# A fitted model's guesses for known or invented materials (not first-principles results)

amorphous Sb14Ba86 by ML-r2SCAN with HSE06's shift (remark: a learned potential made the glass; this method failed a lab check) => estimated optical gap E$_{opt}$ from Tauc extrapolation 2.0 eV
amorphous Zr92Pd8 oxynitride with 12% N by ML-r2SCAN with HSE06's shift (remark: a learned potential made the glass; this method failed a lab check) => estimated optical gap E$_{opt}$ from Tauc extrapolation 3.6 eV
amorphous In$_{36}$Se$_{64}$ by ML-r2SCAN with HSE06's shift (remark: a learned potential made the glass; this method failed a lab check) => estimated optical gap E$_{opt}$ from Tauc extrapolation 1.3 eV
amorphous As$_{42}$B$_{47}$S$_{11}$ by ML-r2SCAN with HSE06's shift (remark: a learned potential made the glass; this method failed a lab check) => estimated optical gap E$_{opt}$ from Tauc extrapolation 1.8 eV